Surrogate-model predictions

With surrogate DFT-r2SCAN, we obtain for interstitial vanadium diffusion in rutile tin dioxide (q=+5) a migration barrier of 0.64 eV.